A fitted model's guesses for known or invented materials (not first-principles results)

Within ML-r²SCAN, SrMg3Zn (P21/m) is found to have an interband ε2 (0.75 eV) of 62.
Within ML-r²SCAN, La3RhHg8 (R3m) is found to have an interband ε2 (0.75 eV) of 58.
Within ML-r²SCAN, CaPt (Pnma) is found to have an interband ε2 (0.75 eV) of 31.3.
Within ML-r2SCAN+rVV10, La4CTe2Pt (P2/m) is found to have an interband ε2 (0.75 eV) of 14.4.
Within ML-r²SCAN, RhAs (rhodium monoarsenide) (P-3m1) is found to have an interband ε2 (0.75 eV) of 28.8.
Within ML-r²SCAN, Ni5Sb (Cmmm) is found to have an interband ε2 (0.75 eV) of 63.
Pd2PtSi (Pmmn) was studied in ML-r²SCAN, where its interband ε2 (0.75 eV) equals 39.0.
Within ML-r²SCAN, GaRu2H9 (I41/amd) is found to have an interband ε2 (0.75 eV) of 14.1.